Estimates from a network trained on simulations for possibly hypothetical materials (not first-principles results):

PbGe(GaO₃)₂ (space group R3̄, rhombohedral) by ML-DFT-r2SCAN => electron effective mass 0.6 m_0
Mg2SiSe4 (space group I-4), (100) surface by ML-r2SCAN+rVV10 => surface energy σ 0.6 J m-2
LaMnO₃ (space group P2₁/c, monoclinic) by ML-DFT-HSE06 => optical dielectric constant 5.8
Cu₂CdSiSeS₃ (space group Cm, monoclinic), neutral Cu vacancy, Cu-rich growth conditions by ML-DFT-r2SCAN => defect formation enthalpy ΔH_f 0.5 eV
Sc₃O₄ (space group Cc, monoclinic) by ML-DD-r2SCANH with spin-orbit coupling => predicted band gap 1.7 eV
La₃Zr₃Sn₅Ir₃Pd₃Ru (space group C2/m, monoclinic) by ML-DFT-r2SCAN => incompressibility 122 GPa
tetragonal Pd₄S(100) on top of columbite MgNb₂O₆(110), fit 4 by ML-r2SCAN+rVV10 with HSE06 band edges (remark: this method failed a lab check) => electron Schottky barrier 1.7 eV
Al0.375Ga0.625As0.5P0.5/Zn0.25Mg0.75S on GaAs(110) by ML-HSE06 + SOC (remark: this method failed a lab check) => conduction band offset ΔE_c (positive if lower in Al₀.₃₇₅Ga₀.₆₂₅As₀.₅P₀.₅) 0.0 eV
Sr₃Pd₄P₄ (space group Pmmm, orthorhombic) by ML-DFT-r2SCAN => enthalpy of formation -1.0 eV/atom
La₃Ir₂Ga₂ (space group Pbcm, orthorhombic) by ML-DFT-r2SCAN => ħω_p 1.9 eV
Rb₆SrCa₂F₁₂ (114) surface (space group I4/mmm, tetragonal), from the bulk band edges by ML-DFT-HSE06 => valence band maximum below the vacuum level 7.7 eV
Ag8GaAl7S16 (space group I-4) by ML-DFT-r2SCAN (remark: without LO-TO splitting) => highest-frequency Γ mode without LO–TO splitting 452 1/cm
largely disordered TaPt on a-ZrO₂, interfacial oxygen 4.5 nm⁻² by ML-DFT-r2SCAN (remark: a learned potential made the glass) => unrelaxed work of separation 3.8 J m-2
NaIO3 (space group R3m) by ML-DFT-r2SCAN => enthalpy of formation -0.9 eV/atom
cubic NaCl(100)/cubic CdSe(110), fit 2 by ML-r2SCAN+rVV10 (remark: this method failed a lab check) => work per unit area to separate the interface into two free surfaces 0.2 J m-2
orthorhombic YSi(001) on top of rock-salt ZnSe(100) by ML-r2SCAN+rVV10 with HSE06 band edges (remark: this method failed a lab check) => electron Schottky barrier -0.2 eV